ML-r2SCAN with HSE06 band edges predicts that Hf5Si3 deposited on AlSb(001) (remark: this method failed a lab check) has a barrier height Φ_Bn of 0.98 eV. ML-r2SCAN gives amorphous Si42S50Se8 (remark: a learned potential made the glass) an ε_s of 5.67. ML-r2SCAN with HSE06 band edges predicts that the point defect Al_Zn in Hg5S12Zn7 (C2, No. 5) (optimal growth conditions for forming the defect) (remark: further charges may be stable) has an E_form (E_F at midgap) of -0.26 eV. ML-r2SCAN+D3 predicts that amorphous Ge36Si22Se29Ga13 (remark: a learned potential made the glass) has a predicted electronic gap not counting tail states of 1.48 eV. ML-r2SCAN gives IO5Y (Cc, No. 9) an ε_∞ (r2SCAN) of 3.64. an ML model of a learned potential gives SiLaLuON glass (18.6 at.% Si, 14.8 at.% La, 5.4 at.% Lu, 48.3 at.% O and 12.8 at.% N) a density of 4.83 g/cc. ML-r2SCAN predicts that SrLa3B6Rh3O19 (P4/mmm) has an ε_∞ (r2SCAN) of 4.70. an ML model of the study of a defect (r2SCAN+rVV10, against HSE06's band edges) predicts that the point defect Ni_i in AsInSeZn (R3m, No. 160) (remark: further charges may be stable) has an E_f(defect) at E_F = (E_V + E_C)/2 for the most favorable chemical potentials of 1.73 eV. ML-r2SCAN gives Ca2Lu6O12Sr (P-6, No. 174) a rigidity modulus of 70 GPa. ML-r2SCAN and r2SCAN+rVV10 gives AlO (Pmmn, No. 59) a high-frequency dielectric constant of 3.96. ML-HSE06 gives the (0001) facet of As3BaScSr2 (P-3c1, No. 165) (from the bulk band edges) a VBM depth below vacuum of 2.73 eV. ML-HSE06 predicts that the point defect N_i in AlBe2CN (R3m, No. 160) (remark: further charges may be stable) has a (+/0) thermodynamic transition level above the valence band edge of 0.66 eV. ML-r2SCAN gives the (013) facet of AgCu2Mg2 (Immm, No. 71) a surface energy σ of 1.10 J m⁻². ML-r2SCAN gives Mn24Ni5 (C2) a compression modulus of 89 GPa. ML-r2SCAN+rVV10 with HSE06 band edges predicts that MgSiN2(120) grown on Na2PtO2(010) has a valence band offset ΔE_v (positive if lower in Na2PtO2) of -0.30 eV. ML-r2SCAN predicts that amorphous La59Ba41 oxide (remark: a learned potential made the glass) has an ε_s of 21.1. ML-r2SCAN+rVV10 predicts that amorphous Ni51B27Ba22 oxynitride with 21% N (remark: a learned potential made the glass) has a density of 4.78 g/cc. ML-r2SCAN gives ordered Si0.125Ge0.875O2 (P21/c, No. 14) an ε_s of 13.0. ML-r2SCAN+rVV10 with HSE06 band edges gives Sr(111) on top of CaO(001) (rock salt type) a barrier height Φ_Bn of 1.41 eV. ML-r2SCAN+rVV10 with HSE06 band edges predicts that CuBSe2(101) grown on InGaO3(0001) has a valence band offset ΔE_v (positive if lower in InGaO3) of 2.93 eV. ML-r2SCAN+rVV10 predicts that C6MnSe10 (R3c, No. 161) (absolute temperature 300 K) has a phonon thermal conductivity of the isotopically pure crystal of 1.13 W/m·K. ML-r2SCAN predicts that crystalline Re3ZrN4 on amorphous Al2O3 with 7 O/nm² between them (remark: a learned potential made the glass; this method failed a lab check) has an EWF of 5.43 eV. ML-HSE06 predicts that Cs3K3Si2S6 (C2/m) has a predicted bandgap energy of 3.78 eV. ML-HSE06 predicts that the (201) surface of Y2CuInS4 (C2/m) (from the bulk band edges) has a VBM depth below vacuum of 5.20 eV.